Approximate values from a learned model (not first-principles results):

## trigonal Fr6 O1 Po2 (P-3m1)
ML-r²SCAN+rVV10 results
me* (∥ ab): 0.20 m_e